Rough figures, taken from calculations and perturbed at random

| formula | symmetry | case | functional | remark | result |
|---|---|---|---|---|---|
| wurtzite GaN | - | one Ca atom in place of a host Ga atom directly beside substitutional As on the N site | approximate HSE06 | As_N–Ca_Ga can rearrange into a lower defect | binding energy (positive if they attract) (As_N(+1) + Ca_Ga(0) → As_N–Ca_Ga(+1)) 0.84 eV |
| zinc-blende BAs | - | Zr_B–V_B pair, q = -2 | approximate r2SCAN | - | migration barrier (in all three dimensions) 3.09 eV |
| monoclinic ZrO2 | P21/c | complex of substitutional germanium on the zirconium sublattice and nitrogen on the oxygen site | approximate HSE06 | - | binding energy (positive if they attract) (Ge_Zr(-2) + N_O(-1) → Ge_Zr–N_O(-3)) -0.89 eV |
| zinc-blende AlAs | - | Be on Al's site next to a vacancy of As | approximate HSE06 | - | E_B (neutral) 2.43 eV |
| SiGe, ordered as zinc blende (the real alloy is random) | - | complex of Sb at a Si site and an O_i interstitial | approximate HSE06 | - | association energy for Sb_Si(+1) + O_i(0) → Sb_Si–O_i(+1) -0.31 eV |
| hexagonal La2O3 | - | Y replacing a La atom | approximate HSE06 | a level of Y_La(-1) may be missing | E(0/-1) − E_VBM 4.94 eV |
| fluorite CaF2 | - | V_Ca-H_i complex | approximate HSE06 | v_Ca–H_i(-3) may not be converged | equilibrium binding energy at the conduction band's bottom -0.82 eV |
| GeO2 | P3121 | vacancy-mediated sulfur diffusion, α-quartz, on O's site, paired with a vacancy of O, charge +2 | approximate HSE06 | - | migration enthalpy (along [0 0 1]) 2.85 eV |
| bixbyite In2O3 | Ia-3 | C_O-Hf_In complex | approximate HSE06 | the host may rearrange around C_O–Hf_In(+5); C_O–Hf_In(+5) may not be converged; the host may rearrange around C_O(+4) | charge-conserving binding energy for C_O(+4) + Hf_In(+1) → C_O–Hf_In(+5) -1.91 eV |
| rock-salt MgO | - | interstitial H with N on the O sublattice as its nearest neighbour | approximate HSE06 | N_O–H_i(+4) may not be converged | complex binding energy for total charge +4 -0.77 eV |
| hafnon, HfSiO4 | - | F_O-H_i pair | approximate HSE06 | the host may rearrange around F_O–H_i(-2); some electrons of F_O–H_i(-4) may be the host's own | ε(-2/-4) referenced to the valence band edge 7.04 eV |
| 4H-SiC | - | single P atom replacing Si and Cl on the C sublattice on neighbouring sites | approximate HSE06 | - | thermodynamic +2/+1 level above the valence band 2.51 eV |
| HfZrO4 | Pc | Br migration by the interstitial mechanism, ordered ferroelectric, charge +1 | approximate HSE06 | - | activation energy for migration (along [0 0 1]) 1.63 eV |
| monoclinic HfO2 | - | Mg occupying one Hf site with N at a site normally held by O as its nearest neighbour | approximate HSE06 | - | 0/-3 level, VBM-referenced 2.31 eV |
| YF3 | - | Cr on interstitial sites in the 0 charge state, orthorhombic, unpaired electrons: 4 | approximate HSE06 | - | migration barrier (along [0 1 0]) 0.42 eV |
| h-BN | - | Al_B-C_B pair | approximate HSE06 | - | binding energy (positive if they attract) (between neutral defects) 0.21 eV |